1. bilayer In2Te5 (group 15): ML-r²SCAN+rVV10 (remark: this method failed a lab check) separation work 0.283 J/m²
2. two-layer HfTeS: ML-r²SCAN+rVV10 (remark: this method failed a lab check) separation work 0.278 J/m²
3. two-layer Pt₂TlSe₃: ML-r²SCAN+rVV10 (remark: this method failed a lab check) separation work 0.478 J/m²
4. bilayer PtTe: ML-r²SCAN+rVV10 (remark: this method failed a lab check) separation work 0.712 J/m²